Machine-learning estimates, not calculations

surrogate HSE06 run on monoclinic HfO2, single Be interstitial paired with substitutional B on the Hf site at nearest-neighbour distance (remark: shallow levels aren't counted) finished: E(+2/+1) − E_VBM = 0.32 eV
ML-predicted HSE06 run on diamond, Sn_C-Na_i pair (remark: shallow levels aren't counted) finished: ε(+1/-1) referenced to the valence band edge = 5.09 eV
estimated HSE06 run on monoclinic ZrO2 [P21/c], complex of In at a Zr site and Si at a Zr site (remark: shallow levels aren't counted) finished: ε(-2/-3) above the valence band maximum = 5.05 eV
estimated HSE06 run on bixbyite Sc2O3, 1NN complex of Si substituting for Sc with Cu occupying one Sc site (remark: shallow levels aren't counted) finished: thermodynamic charge transition level (-1/-3) from the valence band = 5.33 eV
surrogate HSE06 run on diamond-cubic Ge, nearest-neighbor pair of a Na_i interstitial and Bi substituting for Ge (remark: shallow levels aren't counted) finished: +2/0 level relative to the VBM = 0.58 eV
ML-HSE06 run on SiGe, ordered as zinc blende (the real alloy is random), substitutional Al on the Si site directly beside an interstitial F atom (remark: shallow levels aren't counted) finished: position of the 0/-2 level above the VBM = 0.78 eV
ML-estimated HSE06 run on hexagonal BN, complex of Ca substituting for B and a P atom occupying a B site (remark: shallow levels aren't counted) finished: transition level above valence band (+2/+1) = 0.56 eV
ML-estimated HSE06 run on ceria (CeO2) [Fm-3m], vacancy on the Ce site next to an extra, interstitial Cu atom (remark: shallow levels aren't counted) finished: energy of the -1/-2 transition above the valence band top = 1.49 eV
ML-estimated HSE06 run on 4H-SiC, first-neighbour pair formed by Ba on the Si sublattice and the C-on-Si substitution (remark: shallow levels aren't counted) finished: energy of the -1/-2 transition above the valence band top = 2.21 eV
ML-HSE06 run on β-Ga2O3 [C2/m], nearest-neighbor pair of substitutional Zn on the Ga sublattice and a Cu_Ga substitution (remark: shallow levels aren't counted) finished: transition level for 0/-1 relative to the VBM = 1.3 eV
surrogate HSE06 run on rhombohedral LaAlO3, one As atom in place of a host O atom next to a single Re atom replacing La (remark: shallow levels aren't counted) finished: -1/-2 ionization level above the VBM = 4.53 eV
ML-HSE06 run on β-Si3N4, In on the Si sublattice next to a single Si interstitial (remark: shallow levels aren't counted) finished: -2/-3 ionization level above the VBM = 5.19 eV
surrogate HSE06 run on InGaZnO4 [P2/m], Ga vacancy beside Sc in place of one Ga atom, an ordered alloy (remark: shallow levels aren't counted) finished: transition level above valence band (0/-3) = 1.66 eV
ML-estimated HSE06 run on HfZrO4 [Pc], N interstitial and F at a site normally held by O side by side, an ordered alloy (remark: shallow levels aren't counted) finished: E(+2/0) − E_VBM = 2.32 eV
estimated HSE06 run on wurtzite AlN, W_Al substitutional defect immediately neighbouring substitutional S on the N site (remark: shallow levels aren't counted) finished: 0/-1 ionization level above the VBM = 4.86 eV
ML-predicted HSE06 run on diamond cubic Si [Fd-3m], Bi_Si-Fe_i complex (remark: shallow levels aren't counted) finished: transition level above valence band (+2/+1) = 0.33 eV
surrogate HSE06 run on α-Al2O3, Fe substituting for Al paired with a Fe atom occupying an Al site (remark: shallow levels aren't counted) finished: -2/-3 level relative to the VBM = 7.8 eV
ML-HSE06 run on zinc-blende InP, Li on In's site next to a vacancy of In (remark: shallow levels aren't counted) finished: transition level above valence band (-2/-3) = 1.21 eV
estimated HSE06 run on wurtzite GaN, one F atom in an interstitial position and substitutional As on the N site on neighbouring sites (remark: shallow levels aren't counted) finished: location of ε(+2/+1) above the valence band edge = 0.61 eV
ML-HSE06 run on α-quartz SiO2 [P3221], complex of a Cd_Si substitution and a C_i interstitial (remark: shallow levels aren't counted) finished: -2/-4 ionization level above the VBM = 6.96 eV
ML-HSE06 run on zinc-blende GaAs [F-43m], silver replacing a gallium atom paired with a silicon atom occupying an arsenic site (remark: shallow levels aren't counted) finished: transition level above valence band (0/-1) = 0.05 eV
surrogate HSE06 run on wurtzite ZnO [P63mc], complex of chlorine on the oxygen site and a nitrogen atom at an interstitial site (remark: shallow levels aren't counted) finished: transition level for +2/+1 relative to the VBM = 0.42 eV
ML-estimated HSE06 run on bixbyite In2O3 [Ia-3], Sn_In-C_i pair (remark: shallow levels aren't counted) finished: transition level above valence band (+5/+3) = 1.16 eV
ML-predicted HSE06 run on rock-salt MgO, nearest-neighbor pair of a Fe_i interstitial and a N_O substitution (remark: shallow levels aren't counted) finished: (0/-1) level measured from the valence band maximum = 5.56 eV
surrogate HSE06 run on rutile SnO2, Be on Sn's site next to Ta on Sn's site (remark: shallow levels aren't counted) finished: 0/-1 level relative to the VBM = 1.02 eV
surrogate HSE06 run on hexagonal La2O3 [P-3m1], Sr at a site normally held by La in the first coordination shell of an extra Cl atom between lattice sites (remark: shallow levels aren't counted) finished: transition level for 0/-1 relative to the VBM = 2.67 eV